orthorhombic In3AcBrCl4 in Pmmn, no. 59 was studied in ML-GW (G₀W₀@r2SCAN), where its predicted band gap equals 2.07 eV. Within ML-r²SCAN, the (010) surface of Li2YMn2Zr2N6H in Cm is found to have an ionization energy of 3.54 eV. Within ML-HSE, an iodine atom occupying a tellurium lattice site (I_Te) in trigonal CuYTe2 in P3m1, no. 156 (remark: further charges may be stable) is found to have a transition level above valence band (+1/0) of 1.11 eV. Within ML-r2SCAN+rVV10 with HSE06 band edges, a vacant bromine site (Va_Br) in tetragonal AuBr in I41/amd, no. 141 (remark: further charges may be stable) is found to have a transition level above valence band (+1/0) of 0.20 eV. a fcc Cu(111) contact on orthorhombic LaAsTe(001) was studied in ML-r2SCAN+rVV10 with HSE06 band edges (remark: this method failed a lab check), where its electron barrier equals 0.01 eV. Within ML-r2SCAN+rVV10, the orthorhombic CdGeAs14Pd10 (001) surface in Cmce, no. 64 is found to have a work function of 4.91 eV. monoclinic WKCsF6 in C2/c, no. 15 was studied in ML-r²SCAN, where its static dielectric constant equals 6.00. Li on Zn's site in Zn2Si2As3P in C2 was studied in ML-HSE (remark: further charges may be stable), where its transition level above valence band (0/-1) equals 0.02 eV. the triclinic MgGeO3 (010) surface in P-1, no. 2 was studied in ML-r²SCAN, where its ionization energy equals 7.10 eV. Within ML-HSE, the monoclinic Sr4SeTe3 (31-1) surface in C2/m, no. 12 (from the bulk band edges) is found to have an ionization energy of 4.86 eV. Within ML-r²SCAN, crystalline CaWN2 on amorphous HfO2 (remark: a learned potential made the glass) is found to have a unrelaxed work of separation of 2.48 J/m². Within ML-r²SCAN, the orthorhombic ScP5O14 (201) surface in Pnma, no. 62 is found to have an ionization energy of 7.75 eV. Within ML-r2SCAN+rVV10, a Fe(110)/Mo-ended Mo3Si(110) stack (remark: this method failed a lab check) is found to have a work of separation of 4.56 J/m². amorphous Mg49Si38Y13 oxide was studied in ML-r²SCAN (remark: a learned potential made the glass), where its formation energy equals -3.06 eV/atom. Within ML-HSE, ScGaO in R-3m is found to have a predicted band gap of 0.00 eV. Within ML-r²SCAN, orthorhombic PdScLa in Pmma, no. 51 is found to have a plasma frequency of 2.65 eV. SnPO3Cl3 in P-1 was studied in ML-HSE, where its predicted band gap equals 4.73 eV. Within ML-r²SCAN, monoclinic V2La2Ge3 in P2/m, no. 10 is found to have a predicted band gap of 0.00 eV. monoclinic SnCe2Rb2Se6 in C2/m, no. 12 was studied in ML-r2SCAN+rVV10, where its hole mass equals 5.9 m_e. A neutral Hf vacancy in Er2HfS5 in C2/m (Hf-rich) was studied in ML-r2SCAN+rVV10, where its formation energy equals 8.96 eV. Within ML-r²SCAN, the tetragonal Ga2Rh4CoMg (101) surface in P4/mmm, no. 123 is found to have a work function of 4.14 eV. Within ML-r2SCAN+rVV10 with HSE06 band edges, the tetragonal TeO2(100)/rhombohedral Ba3Nb2O8(01-12) interface is found to have a valence offset (film less substrate) of 0.76 eV. Ba as a dilute alloying solute in hexagonal Ru in P63/mmc, no. 194 was studied in ML-r²SCAN, where its heat of solution from its element equals 6.11 eV. trigonal Ta2LaN3 in P-3m1, no. 164 was studied in ML-r²SCAN, where its formation energy equals -1.32 eV/atom.